Surrogate-model predictions

When SrZnO2(001) covered by K2PtCl6(111) is calculated with ML-r2SCAN+rVV10, the interfacial work of separation is 0.82 J m-2. We ran ML-r2SCAN+rVV10 on P-3m1 ZrTe2(0001) on R-3 CrGeTe3(0001) (remark: this method failed a lab check: work of separation) and found that its interfacial work of separation is 0.32 J m-2. We ran ML-r2SCAN+rVV10 on YIr2(111) covered by PtGe2(101) and found that its interfacial work of separation is 3.2 J m-2. When Sr2TiO4(001) covered by SnSe2(0001) is calculated with ML-r2SCAN+rVV10, the interfacial work of separation is 0.41 J m-2. We ran ML-r2SCAN+rVV10 on Cmce CoGe2(111) on Fdd2 Ba3P4(010) (remark: this method failed a lab check: work of separation) and found that its interfacial work of separation is 1.39 J m-2. When BaHCl(101) covered by ThSe(100) is calculated with ML-r2SCAN+rVV10 (remark: this method failed a lab check: work of separation), the interfacial work of separation is 0.99 J m-2. We ran ML-r2SCAN+rVV10 on SrHfO3(001) covered by CaAg(001) (remark: this method failed a lab check: work of separation) and found that its interfacial work of separation is 1.39 J m-2. We ran ML-r2SCAN+rVV10 on Ta5Si3(110) covered by HfH2(101) and found that its interfacial work of separation is 3.13 J m-2.